{"formula": "orthorhombic MgThO3", "sg": "Pnma, no. 62", "xc": "ML-r²SCAN", "electron effective mass [electron masses]": 2.8}
{"formula": "orthorhombic K3WN3", "sg": "Cmcm, no. 63", "xc": "ML-r²SCAN", "electron effective mass [electron masses]": 0.71}
{"formula": "monoclinic NiV(PO4)2", "sg": "P2_1/m, no. 11", "xc": "ML-r²SCAN+U", "electron effective mass [electron masses]": 9.5}
{"formula": "Ag2V2O7", "sg": "C2/m", "xc": "ML-r²SCAN", "electron effective mass [electron masses]": 2.12}
{"formula": "rhombohedral Ac2H4Se", "sg": "R-3m, no. 166", "xc": "ML-r²SCAN", "electron effective mass [electron masses]": 0.77}
{"formula": "triclinic Sc7Ge14B2H7O45", "sg": "P-1, no. 2", "xc": "ML-r²SCAN", "electron effective mass [electron masses]": 0.59}
{"formula": "Ru2PbSe2S4", "sg": "P-1", "xc": "ML-r²SCAN+U", "electron effective mass [electron masses]": 0.62}
{"formula": "orthorhombic C16H12Cl2N4O", "sg": "Fdd2, no. 43", "xc": "ML-r²SCAN+rVV10", "electron effective mass [electron masses]": 7.6}
{"formula": "orthorhombic TlFeO(CO3)", "sg": "Pca2_1, no. 29", "xc": "ML-r²SCAN", "electron effective mass [electron masses]": 14.6}
{"formula": "tetragonal Sn2OF2", "sg": "P4_2/nmc, no. 137", "xc": "ML-r²SCAN", "electron effective mass [electron masses]": 0.62}
{"formula": "Sr3P4O13", "sg": "R-3m", "xc": "ML-r²SCAN", "electron effective mass [electron masses]": 0.51}
{"formula": "Sc2Pa3NiSb6PdRh3", "sg": "P31c", "xc": "ML-r²SCAN", "electron effective mass [electron masses]": 2.24}
{"formula": "K2SrMgBi2", "sg": "Pmc21", "xc": "ML-r²SCAN+rVV10", "electron effective mass [electron masses]": 0.104}
{"formula": "monoclinic Ba9Sm2ZrFe4O20", "sg": "Cc, no. 9", "xc": "ML-r²SCAN", "electron effective mass [electron masses]": 19.5}
{"formula": "P14H15C12N7O6", "sg": "P21/c", "xc": "ML-r²SCAN+rVV10", "electron effective mass [electron masses]": 4.4}
{"formula": "tetragonal LaGaTe2", "sg": "P-42_1m, no. 113", "xc": "ML-r²SCAN+rVV10", "electron effective mass [electron masses]": 0.40}
{"formula": "C13F11NOSe", "sg": "P-1", "xc": "ML-r²SCAN+rVV10", "electron effective mass [electron masses]": 4.8}
{"formula": "hexagonal ordered W0.75Mo0.25S2", "sg": "P-6m2, no. 187", "xc": "ML-r²SCAN+rVV10", "electron effective mass [electron masses]": 0.68}
{"formula": "orthorhombic KFe3O4N5", "sg": "Imm2, no. 44", "xc": "ML-r²SCAN", "electron effective mass [electron masses]": 8.6}
{"formula": "Ba2Hg2MoC2O10", "sg": "P-1", "xc": "ML-r²SCAN", "electron effective mass [electron masses]": 2.19}
{"formula": "Ba2SnTe4", "sg": "P21/m", "xc": "ML-r²SCAN+rVV10", "electron effective mass [electron masses]": 0.45}
{"formula": "Ta7Sn2Au3S2O21", "sg": "C2/c", "case": "carriers: electrons", "xc": "ML-HSE06 with spin-orbit coupling where it matters, over all directions", "electron effective mass [electron masses]": 0.82}
{"formula": "orthorhombic Cs2TlTaO4", "sg": "Imm2, no. 44", "xc": "ML-r²SCAN+U", "electron effective mass [electron masses]": 1.11}
{"formula": "monoclinic LaBi3Se6", "sg": "P2_1/m, no. 11", "xc": "ML-r²SCAN+rVV10", "electron effective mass [electron masses]": 0.56}